Estimated by a model fitted to DFT

formula & functional & remark & work of separation [J/m^2] \\
\hline
body-centered cubic Li (110) with a fcc Cu (100) overlayer & ML-r2SCAN+rVV10 & - & 2.04 \\
tetragonal PbTiO$_3$ (210) with a loellingite FeAs$_2$ (101) overlayer & ML-r2SCAN+rVV10 & - & 1.15 \\
cubic TiRu (111) with a cubic ZrMo$_2$ (110) overlayer & ML-r2SCAN+rVV10 & - & 5.23 \\
P4/mmm PdHg(111) on Im-3m Cs(100) & ML-r2SCAN+rVV10 & - & 1.33 \\
tetragonal BaWO$_4$ (001) with a NaCl-type NdTe (100) overlayer & ML-r2SCAN+rVV10 & this method failed a lab check: work of separation & 0.57 \\
Cu3Au-type NbIr$_3$ (100) with a tetragonal NbPd$_3$ (001) overlayer & ML-r2SCAN+rVV10 & - & 6.95 \\
wurtzite-derived Mg$_2$PN$_3$ (100) with a tetragonal Ni$_2$B (211) overlayer & ML-r2SCAN+rVV10 & this method failed a lab check: work of separation & 1.72 \\
P-AuBr (001) with a tetragonal InGaAs$_2$ (001) [zincblende (100)] overlayer & ML-r2SCAN+rVV10 & - & 0.34 \\